All values below are estimates from a machine-learned model of what the named method would give, not calculations or measurements. Some random noise has been added.

Property: work of separation (relaxed, with the impurity staying on whichever surface gives the lower energy); system: the Al(111)/MoSi2(101) (molybdenum disilicide structure) stack with 4.9e14 atoms/cm² of Cl between the layers (remark: this method has passed no lab check, and failed one on pairs that react); surrogate r2SCAN+rVV10 value: 0.6 J/m2.
Using surrogate r2SCAN+rVV10, we find that the relaxed work of separation for rhombohedral trifluoride-type AlF3(11-20) coated with Au(111), with 5.8e14 H atoms per square centimetre at the boundary (remark: this method failed a lab check: a work of adhesion's change between two substrates) is 0.33 J/m2.
The surrogate r2SCAN+rVV10 prediction for the work of separation of the Pd(001)-on-rutile-type SnO2(110) interface carrying B at 0.91 monolayer coverage (remark: this method failed a lab check: a work of adhesion's change between two substrates) is 2.06 J/m2.
Our surrogate r2SCAN estimate of the film-substrate work of separation (including relaxation, with the impurity remaining on the surface where it is more stable) for Pt(111) on O-ended delafossite-type PtCoO2(0001) with 8.3e14 atoms/cm² of H trapped beneath the film (remark: not checked against measurements) is 0.8 J/m².
Surrogate r2SCAN+rVV10 predicts the relaxed work of separation for an interface holding 8.6 atoms of H per square nanometre between Be(0001) and Nb-ended aluminium diboride-type NbB2(0001) (remark: this method has passed no lab check, and failed one on pairs that react) to be about 2.96 J/m2.
As for TiN(110) (rock salt structure) covered first with B at a coverage of 0.15 ML and then with Au(111) (remark: not checked against measurements), the relaxed film-substrate work of separation with surrogate r2SCAN comes out at 2.08 J/m².
Density functional theory with surrogate r2SCAN+rVV10 puts the relaxed work of separation (impurity left on the energetically preferred surface) for Cu3Au(111)/rutile-type IrO2(110) with 6.7 atoms/nm² of Cl between film and substrate (remark: this method has passed no lab check, and failed one on pairs that react) at 0.8 J/m2.
[surrogate r2SCAN] The relaxed work of separation (impurity left on the energetically preferred surface) for Cr(110) on CrB-type NbB(111) with an amount of S equivalent to 1/3 ML trapped beneath the film (remark: not checked against measurements) is 2.2 J/m2.
For the impurity-modified work of separation of the interface between Sn(100) and niobium monoxide-type NbO(110) containing 2/3 ML of F (remark: not checked against measurements), surrogate r2SCAN yields 0.1 J/m².
In the surrogate r2SCAN+rVV10 description of the interface between Ir(111) and Ru-ended caesium chloride-type RuSi(111) containing 1.4e15 S atoms per square centimetre (remark: this method has passed no lab check, and failed one on pairs that react), the relaxed work of adhesion is about 2.02 J/m2.
This section concerns Ta(110) on Ni2Si(100) (Co2Si structure) with 3.9e14 atoms/cm² of Mn where the two meet (remark: not checked against measurements), whose interfacial work of separation in surrogate r2SCAN is about 4.31 J/m2.
For the work of separation after relaxation of an interface holding 8.8e14 C atoms per square centimetre between Ir(001) and rutile-type IrO2(101) (remark: not checked against measurements), surrogate r2SCAN yields 2.20 J/m2.
For a system consisting of Al(001) on C49-type TiSi2(001) with 9.5 S atoms per square nanometre where the two meet (remark: not checked against measurements), the surrogate r2SCAN interfacial work of separation (both surfaces relaxed, impurity retained by the one that binds it more strongly) is about 0.5 J/m².
System: the Ti(0001)/WC-ended ζ-Fe2N-type W2C(110) junction incorporating 8.8e14 F atoms per square centimetre (remark: not checked against measurements); functional: surrogate r2SCAN; work of separation (relaxed separated slabs minus the joined interface, per unit area, with the impurity on its preferred side): about 3.0 J/m².
In the case of an interface holding H at an areal density of 4.3 nm^-2 between Sn(100) and corundum-type Al2O3(0001) (remark: this method failed a lab check: a work of adhesion's change between two substrates), the relaxed interfacial work of separation from surrogate r2SCAN+rVV10 is 0.37 J/m².
We report the surrogate r2SCAN+rVV10 relaxed separation work for Ag(111) bonded to Ti-ended Ti2AlC(0001) (211 MAX structure) with 3.1e14 atoms/cm² of S in between (remark: this method has passed no lab check, and failed one on pairs that react) as 2.1 J/m2.
Evaluating the relaxed separation work (lower of the values for leaving the impurity on the film or on the substrate) for CuAl2-type W2B(101) covered first with a sheet density of 7.4e14 O atoms per cm² and then with Sr(111) (remark: not checked against measurements) with surrogate r2SCAN gives 1.22 J/m2.
